Estimates for ideal, clean interfaces

crystal & method & remark & work of separation [J/m²] \\
\hline
I41/amd YSi2(001) on Pnma GaO2H(100) & ML-predicted r2SCAN+rVV10 & this method failed a lab check: work of separation & 0.38 \\
Mo(100) on Pb(111) & ML-predicted r2SCAN+rVV10 & - & 2.71 \\
cubic C(111) on Sm$_2$O$_2$S(0001) & ML-predicted r2SCAN+rVV10 & - & 2.25 \\
YF$_3$(101) on CaMg$_2$As$_2$(10$\bar{1}$1) & ML-predicted r2SCAN+rVV10 & - & 0.65 \\
Hf(0001) on RbO(011) & ML-predicted r2SCAN+rVV10 & this method failed a lab check: work of separation & 0.5 \\
Fm-3m Th(100) on Cmcm BaCu4S3(021) & ML-predicted r2SCAN+rVV10 & this method failed a lab check: work of separation & 2.44 \\
BiOCl(001) on SrSnO$_3$(010) & ML-predicted r2SCAN+rVV10 & - & 0.57 \\
Zr$_5$Al$_3$C(10$\bar{1}$0) on InGaP$_2$(112) [zincblende (110)] & ML-predicted r2SCAN+rVV10 & this method failed a lab check: work of separation & 2.26 \\
Sr(111) on Ga-ended Ti2GaC(0001) (211 MAX structure) & ML-predicted r2SCAN+rVV10 & this method has passed no lab check, and failed one on pairs that react & 1.82 \\
bcc W(110) on LaCuO$_2$(01$\bar{1}$2) & ML-predicted r2SCAN+rVV10 & this method failed a lab check: work of separation & 1.87 \\
La$_2$O$_2$Se(0001) on Sr$_4$As$_2$O(001) & ML-predicted r2SCAN+rVV10 & - & 0.7 \\
CoAl(110)/C49-structured TiSi$_2$(001) interface & ML-predicted r2SCAN+rVV10 & this method has passed no lab check, and failed one on pairs that react & 3.44 \\
Zr$_2$Si(211) on hexagonal CdSe(10$\bar{1}$0) & ML-predicted r2SCAN+rVV10 & this method failed a lab check: work of separation & 1.66 \\
TiW(110) [bcc (110)] on ScPd$_3$(110) & ML-predicted r2SCAN+rVV10 & - & 4.33 \\
Li(110)/PdSi(011) interface & ML-predicted r2SCAN+rVV10 & this method has passed no lab check, and failed one on pairs that react & 2.32 \\
SnSe$_2$(0001) on cubic ZnS(111)B & ML-predicted r2SCAN+rVV10 & - & 0.33 \\